Estimates, from a fitted model

compound | ML-estimated band gap [eV]
barium lanthanum nickel oxide BaLa₂NiO₅ 2.3
titanium indium oxide Ti₀.₉₉In₀.₀₁O₂ 3.2
magnesium manganese indium telluride Mg₃MnIn₂Te₇ 1.6
Mo3 O16 Rb2 S3 3.0
H2 Na5 S11 Sb3 2.4
Cs2 O5 Si1 Zr1 5.5
AsH₈N₄Cl₀.₂F₀.₈ 5.2
lutetium rubidium silver oxide LuRb₀.₀₃Ag₀.₉₇O₂ 3.7
As10 Be3 Si3 Zn6 1.5
Ag6PBrO5 2.1
Ho2 O2 Te1 2.1
Tl2Sn(PS3)2 2.3
LiGa0.6Bi0.4O2 (Pna21) 3.5
Cl3 Hg3 P2 Tl1 2.1
Ca1 Mn1 O1 S1 2.8
holmium titanium vanadium oxide Ho₂Ti₄V₄O₂₁ 2.7
sodium gallium platinum arsenide Na₂Ga₁.₉Pt₀.₁As₃ 1.2
Li2 N3 O11 V1 3.3
B3 K1 Mg1 O6 6.9
hafnium tin oxide Hf₀.₉₈Sn₀.₀₂O₂ 5.8
Cu1 Na2 Se6 Zr2 (I4/mcm) 1.0
gallium cadmium iodide GaCdI₄ (I4̄) 3.0
Ga₀.₄₁Sb₁.₅₉Se₀.₀₀₆ 0.36
Cr1 Nd6 O12 Sb1 2.6
terbium europium chromium oxide Tb₀.₉₅Eu₀.₀₅CrO₃ 3.1
Li1 Lu3 P2 S10 2.9
beryllium hafnium nitride BeHfN₂ (I4̄2d) 3.0
manganese cadmium molybdenum oxide MnCd₂MoO₆ 2.1
cesium zinc bismuth selenide CsZnBiSe₃ 1.4
LiZn₀.₄Mg₀.₆PS₄ (I4̄) 3.2
GdLu3O6 5.5
H6 I2 N2 Pt1 1.9